Estimated by a model fitted to DFT

1. polar orthorhombic HfO2, first-neighbour pair formed by substitutional Zr on the Hf site and F at an interstitial site: estimated HSE06 (remark: shallow levels aren't counted) transition level for 0/-1 relative to the VBM 1.2 eV
2. β-Ga2O3 (C2/m), As_O-Y_Ga complex: surrogate HSE06 (remark: shallow levels aren't counted) E(+1/0) − E_VBM 2.5 eV
3. 4H-SiC (P63mc), As on Si's site next to Mg on Si's site: surrogate HSE06 (remark: shallow levels aren't counted) thermodynamic +1/0 level above the valence band 0.31 eV
4. 2H-MoS2 (P63/mmc), C on S's site next to K on Mo's site: surrogate HSE06 (remark: shallow levels aren't counted) transition level above valence band (-2/-3) 1.3 eV
5. cubic GaAs, single Sr atom replacing Ga immediately neighbouring an extra O atom between lattice sites: ML-estimated HSE06 (remark: shallow levels aren't counted) ε(+1/0) referenced to the valence band edge 0.12 eV
6. rock-salt MgO, O on Mg's site next to interstitial Mn: ML-HSE06 (remark: shallow levels aren't counted) thermodynamic +3/+2 level above the valence band 1.66 eV
7. C-type Y2O3, C substituting for O and a single Al atom replacing Y side by side: ML-HSE06 (remark: shallow levels aren't counted) thermodynamic charge transition level (+2/+1) from the valence band 3.41 eV
8. wurtzite GaN, Te on N's site next to interstitial N: ML-estimated HSE06 (remark: shallow levels aren't counted) transition level above valence band (+1/0) 1.7 eV